Estimates for ideal, clean interfaces

C2/m Ta2Te3(20-1) on Fm-3m KBr(100) / surrogate r2SCAN+rVV10 (remark: this method failed a lab check: work of separation) / work of separation W_sep: 0.22 J/m²
WC-type zirconium monotelluride (11-20)/cubic HfRu(111) junction / surrogate r2SCAN+rVV10 / work of separation W_sep: 3.09 J/m²
tetragonal V₃B₂(100)/zircon-type hafnium silicate (110) junction / surrogate r2SCAN+rVV10 (remark: this method failed a lab check: work of separation) / work of separation W_sep: 1.79 J/m²
cubic lithium iodide (110)/cubic platinum diphosphide (110) junction / surrogate r2SCAN+rVV10 / work of separation W_sep: 0.73 J/m²
trigonal CaCd₂Sb₂(0001)/trigonal silica(01-11) junction / surrogate r2SCAN+rVV10 / work of separation W_sep: 0.79 J/m²
I-42d ZnCN2(110) on Fm-3m SrCl2(110) / surrogate r2SCAN+rVV10 / work of separation W_sep: 0.59 J/m²
hexagonal cadmium(0001)/orthorhombic Pd₃B(010) junction / surrogate r2SCAN+rVV10 / work of separation W_sep: 2.62 J/m²
hexagonal PtSb(10-10)/cubic magnesium aluminate (110) junction / surrogate r2SCAN+rVV10 (remark: this method failed a lab check: work of separation) / work of separation W_sep: 0.87 J/m²
hexagonal Ti₃Se₄(10-10)/tetragonal lithium cyanamide (101) junction / surrogate r2SCAN+rVV10 (remark: this method failed a lab check: work of separation) / work of separation W_sep: 0.97 J/m²
orthorhombic V₃B₄(110)/α-Al(110) junction / surrogate r2SCAN+rVV10 / work of separation W_sep: 3.05 J/m²
hexagonal YCu₅(11-21)/cubic iron(110) junction / surrogate r2SCAN+rVV10 / work of separation W_sep: 3.52 J/m²
hexagonal LaGa₂(0001)/orthorhombic Ru₂Si(010) junction / surrogate r2SCAN+rVV10 / work of separation W_sep: 3.11 J/m²